# A fitted model's guesses (not calculations)

Calculations on glassy W11.6Ta11Nb4.3O73.1 with ML-r2SCAN with HSE06's shift (remark: a learned potential made the glass; this method failed a lab check) yield a predicted band gap energy by the Tauc method of 4.08 eV. Calculations on glassy Ga16.3Lu11.8Si9.9O62 with ML-r2SCAN with HSE06's shift (remark: a learned potential made the glass; this method failed a lab check) yield a predicted band gap energy by the Tauc method of 4.59 eV. With ML-r2SCAN with HSE06's shift, we obtain for amorphous Sb18Ge7Ag75 (remark: a learned potential made the glass; this method failed a lab check) a predicted band gap energy by the Tauc method of 1.62 eV. Calculations on glassy Si32.9Ga7.7O23.1N36.2 with ML-r2SCAN with HSE06's shift (remark: a learned potential made the glass; this method failed a lab check) yield a predicted band gap energy by the Tauc method of 4.43 eV.